Surrogate-model predictions

When P4/mbm Mo3B2(201) on P4/mbm Hf3Ge2(110) is calculated with estimated r2SCAN+rVV10, the work of interfacial separation is 4.35 J m⁻².

We ran estimated r2SCAN+rVV10 on TiB2(0001) deposited on PtSi(011) and found that its work of interfacial separation is 4.34 J m⁻².

We ran estimated r2SCAN+rVV10 on W(110) on B-ended TaB2(0001) (aluminium diboride structure) (remark: this method has passed no lab check, and failed one on pairs that react) and found that its work of separation (WoS) is 4.97 J m⁻².

We ran estimated r2SCAN+rVV10 on Pd(111) on top of corundum-structured In2O3(01−12) (remark: this method failed a lab check: a work of adhesion's change between two substrates) and found that its work of separation (WoS) is 1.8 J m⁻².

When PtSi(100) deposited on CuAu3(100) is calculated with estimated r2SCAN+rVV10, the work of interfacial separation is 2.85 J m⁻².

We ran estimated r2SCAN+rVV10 on CuSbS2(001) deposited on Cu2CdSnTe4(001) and found that its work of interfacial separation is 0.47 J m⁻².

We ran estimated r2SCAN+rVV10 on Pnma LaInO3(110) on P-3m1 BaMg2P2(0001) and found that its work of interfacial separation is 1.44 J m⁻².

We ran estimated r2SCAN+rVV10 on Pd2Si(11-21) deposited on Mo5Si3(101) and found that its work of interfacial separation is 3.82 J m⁻².

We ran estimated r2SCAN+rVV10 on Y(0001) on MoN(0001) (δ-MoN structure) (remark: this method has passed no lab check, and failed one on pairs that react) and found that its work of separation (WoS) is 4.48 J m⁻².

We ran estimated r2SCAN+rVV10 on NbRh3(100) deposited on LiCoO2(10-14) (remark: this method failed a lab check: work of separation) and found that its work of interfacial separation is 3.42 J m⁻².

We ran estimated r2SCAN+rVV10 on TaMoN(001) deposited on Ca2V2O7(100) (remark: this method failed a lab check: work of separation) and found that its work of interfacial separation is 2.08 J m⁻².

When P4/mbm Hf3Si2(111) on Fm-3m Co(100) is calculated with estimated r2SCAN+rVV10, the work of interfacial separation is 4.08 J m⁻².

When Zr(10-10) deposited on ScB12(100) is calculated with estimated r2SCAN+rVV10, the work of interfacial separation is 5.25 J m⁻².

We ran estimated r2SCAN+rVV10 on NdHg(111) deposited on Tc(0001) and found that its work of interfacial separation is 3.01 J m⁻².

When P-3m1 SrMg2N2(0001) on C2/m AlNbO4(001) is calculated with estimated r2SCAN+rVV10, the work of interfacial separation is 1.08 J m⁻².

When YNi2(100) deposited on Sc4C3(100) is calculated with estimated r2SCAN+rVV10 (remark: this method failed a lab check: work of separation), the work of interfacial separation is 3.18 J m⁻².

When YPt2(110) deposited on Mo5Si3(110) is calculated with estimated r2SCAN+rVV10, the work of interfacial separation is 3.78 J m⁻².

We ran estimated r2SCAN+rVV10 on NiAs(10-10) deposited on In(110) and found that its work of interfacial separation is 1.43 J m⁻².

When Ru2Si(001) deposited on Ta3N5(001) is calculated with estimated r2SCAN+rVV10 (remark: this method failed a lab check: work of separation), the work of interfacial separation is 2.41 J m⁻².

When Al(111) on ZnTiO3(0001) (ilmenite structure) is calculated with estimated r2SCAN+rVV10 (remark: this method failed a lab check: a work of adhesion's change between two substrates), the work of separation (WoS) is 1.07 J m⁻².

When Pm-3n V3Sb(100) on P4/mmm CoPt(100) is calculated with estimated r2SCAN+rVV10, the work of interfacial separation is 4.47 J m⁻².

We ran estimated r2SCAN+rVV10 on MoSi2(110) deposited on ZrSe2(0001) (remark: this method failed a lab check: work of separation) and found that its work of interfacial separation is 0.83 J m⁻².

When hexagonal YSi2(10-10) deposited on Ca3PN(110) is calculated with estimated r2SCAN+rVV10 (remark: this method failed a lab check: work of separation), the work of interfacial separation is 1.16 J m⁻².

When Pm-3m Ti3AlN(111) on I4/mcm Zr2Ni(110) is calculated with estimated r2SCAN+rVV10, the work of interfacial separation is 3.83 J m⁻².

We ran estimated r2SCAN+rVV10 on Ti5Si4(100) deposited on NaYS2(0001) (remark: this method failed a lab check: work of separation) and found that its work of interfacial separation is 0.7 J m⁻².

We ran estimated r2SCAN+rVV10 on WO3(001) deposited on Ca3VN3(100) and found that its work of interfacial separation is 1.33 J m⁻².

We ran estimated r2SCAN+rVV10 on Mo2N(101) deposited on CoPt(100) and found that its work of interfacial separation is 4.66 J m⁻².

When CoAl(110) deposited on RuSi(110) is calculated with estimated r2SCAN+rVV10 (remark: this method failed a lab check: work of separation), the work of interfacial separation is 4.19 J m⁻².

We ran estimated r2SCAN+rVV10 on Ru(10-10) deposited on RbAlF4(001) (remark: this method failed a lab check: work of separation) and found that its work of interfacial separation is 0.29 J m⁻².

When PbI2(0001) [4H polytype] deposited on BeTe(110) is calculated with estimated r2SCAN+rVV10, the work of interfacial separation is 0.16 J m⁻².

When I-43d Bi4Si3O12(110) on Fd-3m Lu2Sn2O7(110) is calculated with estimated r2SCAN+rVV10, the work of interfacial separation is 0.88 J m⁻².

We ran estimated r2SCAN+rVV10 on Ge4As2Te7(0001) deposited on Ba2PCl(0001) and found that its work of interfacial separation is 0.18 J m⁻².